To the reader: each result here is what a machine-learned model estimates the named functional would give, not a calculation or measurement. Some random noise has been added.

The ML-estimated HSE06 value of the interstitial detachment energy (cost of moving the added interstitial far from the cluster, all species neutral) for germanium containing the O interstitial attached to the BV cluster is about 2.4 eV.
We report the ML-estimated HSE06 binding energy (drop in energy from two distant neutral defects to one neutral pair) for a defect pair in Si (Fd-3m) with a substitutional La atom next to one Ru atom in an interstitial position as 2.4 eV.
The short answer is that the ML-estimated HSE06 interstitial detachment energy (cost of moving the added interstitial far from the cluster, all species neutral) for Ni at an interstitial site trapped by a vacancy with two Al on neighbouring lattice sites in germanium is 2.5 eV.
According to ML-estimated HSE06, the pairing energy (isolated neutral defects minus neutral pair, positive if bound) for the 1NN complex of a single Re atom replacing Ge with substitutional Bi in Ge (Fd-3m) equals 0.8 eV.
With the ML-estimated HSE06 functional, the total complex binding energy (summed formation energies of the neutral constituents minus that of the neutral cluster) for a vacancy with two B and one Sb on neighbouring lattice sites in silicon works out to 2.90 eV.
